Neural-network predictions.

| Formula | Space group | System | Functional | Result |
|---|---|---|---|---|
| LiNiPtSb | P4/nmm | - | ML-r²SCAN | states at the Fermi level 0.476 per eV per atom |
| orthorhombic perovskite NdTiO₃ | - | - | ML-r2SCAN+U and HSE06 | total infrared intensity 4813 km/mol |
| Cr2NiRh | Pmmn | - | ML-r²SCAN | formation energy with spin-orbit coupling -0.06 eV/atom |
| Zr₅Te₄(100) [I4/m] deposited on AuSn(0001) [P6₃/mmc] | - | - | ML-r2SCAN+rVV10 | shortest distance across 2.74 Å |
| Li₂Ca₃Ge₁₀Pd₁₀ | C2/m, no. 12 | - | ML-r²SCAN | elastic constant (C33) 153 GPa |
| HoIrSn | Pnma, no. 62 | - | ML-r²SCAN | states at Fermi level with spin-orbit coupling 0.455 per eV per atom |
| Sr₁₂Bi₄PN₃ | Im-3m, no. 229 | - | ML-r2SCAN+rVV10 shifted to the HSE06 gap | onset of direct absorption at 1 per μm 0.84 eV |
| Y₆Rh₂Ag | P-31m, no. 162 | - | ML-r²SCAN | cohesive energy 4.69 eV/atom |
| In2CrNi | Fm-3m | - | ML-r²SCAN | absorption of a small sphere in water (400 to 700 nm) 14.4 μm²/μm³ |
| ordered Cs₀.₅Li₀.₅GaCl₄ | R-3, no. 148 | - | ML-HSE06 | predicted least direct gap 6.10 eV |
| YInO₄ | C2/c, no. 15 | (31-1) surface plane, from the bulk band edges | ML-HSE06 | electron affinity 2.94 eV |
| YRh₃Si₂ | I4/m, no. 87 | - | ML-r²SCAN | reflectance (650 nm) 56.2 % |